ML-r2SCAN predicts that Sr₇HfTh₆O₂₁ [R3] (remark: without LO-TO splitting) has a top optical phonon of 660 cm-1.

ML-r2SCAN gives Tm₃NiGaS₇ [P2₁/c] (remark: without LO-TO splitting) a top optical phonon of 396 cm-1.

ML-r²SCANh predicts that Sr₃W₂O₉ [R3̄c] (remark: without LO-TO splitting) has a top optical phonon of 900 cm-1.

ML-r2SCAN predicts that C12H12Fe2O8S2 [P-1] (remark: without LO-TO splitting) has a top optical phonon of 3245 cm-1.

ML-r2SCAN gives AgTeO₄ [C2/c] (remark: without LO-TO splitting) a top optical phonon of 722 cm-1.

ML-r²SCANh predicts that Ag2Cr2O7 [C2/m] (remark: without LO-TO splitting) has a top optical phonon of 975 cm-1.

ML-r2SCAN predicts that SrCuBr₆ [P1̄] (remark: without LO-TO splitting) has a top optical phonon of 242 cm-1.

ML-r²SCAN+rVV10 predicts that Li₃PS₄ [I4̄2m] (remark: without LO-TO splitting) has a top optical phonon of 531 cm-1.

ML-r2SCAN gives ScGa₃O₆ [Cm] (remark: without LO-TO splitting) a top optical phonon of 760 cm-1.

ML-r2SCAN predicts that Ba3Fe3B8Rh6C3 [I4/mmm] (remark: without LO-TO splitting) has a top optical phonon of 1166 cm-1.

ML-r2SCAN predicts that ordered Rb₁.₅K₀.₅TcO₄ [P3̄m1] (remark: without LO-TO splitting) has a top optical phonon of 911 cm-1.

ML-r2SCAN predicts that RbS₃ [C2/m] (remark: without LO-TO splitting) has a top optical phonon of 521 cm-1.

ML-r2SCAN predicts that Sr₃In₇ [Im3̄m] (remark: without LO-TO splitting) has a top optical phonon of 139 cm-1.

ML-r²SCANh predicts that CaSnO3 [R-3c] (remark: without LO-TO splitting) has a top optical phonon of 753 cm-1.

ML-r²SCAN+U+rVV10 predicts that Rb₃Mo₂Br₉ [P6₃/mmc] (remark: without LO-TO splitting) has a top optical phonon of 250 cm-1.

ML-r2SCAN predicts that HfTaSi₂ [I4₁/amd] (remark: without LO-TO splitting) has a top optical phonon of 411 cm-1.